Estimated by a model fitted to DFT

estimated HSE06 gives Sn on the Si sublattice immediately neighbouring substitutional Sn on the Si site in alpha-quartz SiO2 [P3221] a binding energy at E_F = mid-gap of -0.15 eV.
estimated HSE06 predicts that Re on Ga's site next to W on In's site in crystalline InGaZnO4, with Ga and Zn ordered in rows has a pair binding energy (Re_Ga(+3) + W_In(+3) → Re_Ga–W_In(+6)) of -2.11 eV.
ML-HSE06 predicts that a complex of Sn on the La sublattice and the N_O substitutional defect at nearest-neighbour separation in hexagonal La2O3 [P-3m1] has an association energy for N_O(+2) + Sn_La(+1) → N_O–Sn_La(+3) of 0.75 eV.
surrogate HSE06 gives the P_Hf-Y_Hf pair in m-HfO2 a complex binding energy, P_Hf(-3) + Y_Hf(-1) → P_Hf–Y_Hf(-4) of -0.35 eV.
estimated HSE06 gives the nearest-neighbour configuration of Ba at a site normally held by C and the V_C defect in 4H-SiC [P63mc] a binding energy when E_F lies at mid-gap of 3.83 eV.
ML-HSE06 gives Br substituting for As with the Cr interstitial as its nearest neighbour in CuAu-I ordered InGaAs2 [P-4m2] (an ordered alloy) a complex binding energy with E_F at the conduction band's bottom of -0.01 eV.
estimated HSE06 predicts that a single Li interstitial in the first coordination shell of an interstitial C atom in wurtzite GaN (remark: shallow levels aren't counted) has a thermodynamic 0/-1 level above the valence band of 3.12 eV.
ML-HSE06 predicts that the 0 state of Ti interstitial in WSe2 [P63/mmc] (bulk 2H) has a migration barrier of 1.55 eV.
estimated HSE06 predicts that Mg on Hf's site next to Na on Hf's site in Hf0.5Zr0.5O2 in hafnia's polar orthorhombic form, with Hf and Zr in alternate (001) planes has a binding energy for all-neutral constituents of 1.47 eV.
ML-HSE06 predicts that the 1NN complex of substitutional Al on the Zn site with the W-on-Zn substitution in zinc-blende ZnSe has a defect-pair binding energy for Al_Zn(+1) + W_Zn(+1) → Al_Zn–W_Zn(+2) of -0.21 eV.
ML-estimated HSE06 predicts that substitutional nitrogen on the oxygen sublattice beside an iron atom occupying a titanium site in rutile TiO2 has a binding energy (positive if they attract) (Fe_Ti(0) + N_O(+5) → Fe_Ti–N_O(+5)) of 0.59 eV.
ML-HSE06 predicts that the Al_Zr substitutional defect in the first coordination shell of As substituting for Zr in monoclinic ZrO2 has a charge-conserving binding energy for Al_Zr(-1) + As_Zr(-3) → Al_Zr–As_Zr(-4) of -0.05 eV.
ML-predicted HSE06 gives Be on B's site next to O on As's site in cubic BAs [F-43m] (remark: shallow levels aren't counted) a 0/-1 level relative to the VBM of 1.25 eV.
ML-estimated HSE06 predicts that Ca on Al's site next to interstitial Cl in wurtzite AlN has a binding energy for all-neutral constituents of 3.22 eV.
surrogate HSE06 gives barium at a titanium site paired with a H_i interstitial in tetragonal SrTiO3 [I4/mcm] a binding energy of the neutral pair of 2.16 eV.
surrogate HSE06 gives a phosphorus vacancy beside a nitrogen atom occupying a phosphorus site in zinc-blende InP (remark: shallow levels aren't counted) an energy of the +1/-1 transition above the valence band top of 1.07 eV.
ML-HSE06 predicts that an extra, interstitial Fe atom beside Mn in place of one Ce atom in ceria (CeO2) [Fm-3m] has a binding energy (positive if they attract) (Mn_Ce(-2) + Fe_i(+1) → Mn_Ce–Fe_i(-1)) of 1.53 eV.
estimated HSE06 gives Sb on interstitial sites, q = +1 in MoS2 [P63/mmc] (bulk 2H) a migration barrier of 0.94 eV.
surrogate HSE06 gives Mg substituting for Al beside a Ga atom occupying a La site in rhombohedral perovskite LaAlO3 a pair binding energy (Ga_La(0) + Mg_Al(0) → Ga_La–Mg_Al(0)) of 0.62 eV.
ML-estimated HSE06 gives lanthanum replacing a scandium atom paired with rhenium substituting for scandium in cubic Sc2O3 [Ia-3] a defect-pair binding energy for La_Sc(0) + Re_Sc(-2) → La_Sc–Re_Sc(-2) of 0.44 eV.
ML-predicted HSE06 gives the nearest-neighbour configuration of O at a site normally held by N and an interstitial Cu atom in orthorhombic Si2N2O (remark: shallow levels aren't counted) a 0/-2 level relative to the VBM of 5.3 eV.
ML-estimated HSE06 gives a vacant O site immediately neighbouring Li occupying one Be site in wurtzite BeO an energy lowering upon pairing, Li_Be(-1) + v_O(0) → Li_Be–v_O(-1) of 0.56 eV.
ML-predicted HSE06 predicts that the S_N-Sn_Si pair in beta-Si3N4 has a fixed-charge binding energy (q = +1) of 0.06 eV.
estimated r2SCAN gives Hf_Ge bound to a nearest-neighbour Ge vacancy with charge +1 in Ge (diamond-cubic) a rate-limiting migration barrier of 1.83 eV.